Machine-learning estimates, not calculations

* Ge [Fd-3m], H migration by the vacancy mechanism, diamond-cubic, on Ge's site, paired with a vacancy of Ge, charge 0: estimated r2SCAN migration barrier 1.31 eV
* rutile GeO2, diffusion of interstitial S, 4+ charge state: estimated r2SCAN migration barrier 2.27 eV
* zircon-type HfO4Si, diffusion of interstitial Ni, 1+ charge state: ML-HSE06 migration barrier 0.33 eV
* diamond-cubic C, C-vacancy-assisted migration of C-site Cd, neutral charge state: ML-r2SCAN migration barrier 9.79 eV
* orthorhombic N2OSi2, N-vacancy-assisted migration of N-site C, neutral charge state: surrogate r2SCAN migration barrier 4.58 eV
* fcc Ag, Ag-vacancy-assisted migration of Ag-site Zr: surrogate r2SCAN migration barrier 0.82 eV
* hexagonal La2O3, diffusion of interstitial Pd, 1+ charge state: ML-r2SCAN migration barrier 0.73 eV
* zinc-blende AsB, diffusion of interstitial H, 1+ charge state: ML-estimated r2SCAN migration barrier 0.64 eV
* rutile O2Ti, O-vacancy-assisted migration of O-site Cl, 1+ charge state: estimated r2SCAN migration barrier 2.44 eV
* rock-salt MgO, diffusion of interstitial N, 3+ charge state: ML-estimated HSE06 migration barrier 1.43 eV
* zinc-blende CdTe, diffusion of interstitial F, 1- charge state: estimated HSE06 migration barrier 0.9 eV
* β-N4Si3, diffusion of interstitial Pd, 2+ charge state: ML-estimated r2SCAN migration barrier 0.39 eV
* HfO2 [P21/c], N migration by the interstitial mechanism, monoclinic, charge -1: estimated r2SCAN migration barrier 1.85 eV
* tetragonal O2Zr, diffusion of interstitial As, 1- charge state: ML-estimated r2SCAN migration barrier 0.87 eV
* ZrSiO4 [I41/amd], Pt migration by the interstitial mechanism, zircon-type, charge +4: ML-estimated r2SCAN migration barrier 1.17 eV
* cuprite Cu2O, diffusion of interstitial Co, 2+ charge state: ML-predicted r2SCAN migration barrier 0.56 eV
* rhombohedral LiO3Ta, diffusion of interstitial Br, 1+ charge state: surrogate r2SCAN migration barrier 1.05 eV
* ordered ferroelectric HfO4Zr, diffusion of interstitial Si, 2+ charge state: ML-r2SCAN migration barrier 1.65 eV
* tetragonal O3SrTi, diffusion of interstitial Nb, 5+ charge state: surrogate HSE06 migration barrier 3.17 eV
* rutile O2Sn, diffusion of interstitial Mn, neutral charge state: estimated HSE06 migration barrier 0.36 eV
* corundum Al2O3, O-vacancy-assisted migration of O-site P, 1+ charge state: surrogate r2SCAN migration barrier 2.68 eV
* zinc-blende GaP, diffusion of interstitial N, 1+ charge state: ML-estimated r2SCAN migration barrier 1.43 eV
* zinc-blende SeZn, diffusion of interstitial S, 2+ charge state: ML-estimated r2SCAN migration barrier 0.81 eV
* rock-salt NTi, N-vacancy-assisted migration of N-site In: ML-estimated r2SCAN migration barrier 3.71 eV